Machine-learning estimates, not calculations

| crystal | method | remark | work of separation [J/m²] |
|---|---|---|---|
| hexagonal NbN(10-11)/Sm(0001) | estimated r2SCAN+rVV10 | - | 3.1 |
| Pm-3m K3OI(110) on R-3m B6P(10-11) | estimated r2SCAN+rVV10 | - | 0.4 |
| Imma Zn2SnO4(011) [spinel (111)] on I-42d MgSiAs2(100) | estimated r2SCAN+rVV10 | - | 2.7 |
| PdCoO₂(0001)/t-HfO₂(101) | estimated r2SCAN+rVV10 | this method failed a lab check: work of separation | 2.3 |
| CoSi(110)/t-HfO₂(100) | estimated r2SCAN+rVV10 | this method failed a lab check: work of separation | 1.4 |
| C2/m NbSb2(10-1) on Fd-3m C(110) | estimated r2SCAN+rVV10 | this method failed a lab check: work of separation | 2.1 |
| VH₂(111)/Ga(100) | estimated r2SCAN+rVV10 | - | 1.4 |
| MgAg(100)/TiW(100) [bcc (100)] | estimated r2SCAN+rVV10 | - | 3.3 |